* Fe2GaNiGe (space group Pm): ML-r²SCAN volumetric mass density 8.03 g/cm³
* Zn2Ga3FeSn12 (space group #123): ML-r²SCAN volumetric mass density 6.85 g/cm³
* Zr6Nb6N13 (space group P-62m): ML-r²SCAN volumetric mass density 7.46 g/cm³
* CaNiSn2F12 (space group #163): ML-r²SCAN volumetric mass density 4.04 g/cm³
* Cs3ScAc2S6 (space group #12): ML-r²SCAN+rVV10 volumetric mass density 4.75 g/cm³
* Zn4Pd3Pt (space group #123): ML-r²SCAN volumetric mass density 11.5 g/cm³
* ScFeSe2 (space group #62): ML-r²SCAN volumetric mass density 5.10 g/cm³
* La2Pd3Si5 (space group #72): ML-r²SCAN volumetric mass density 6.73 g/cm³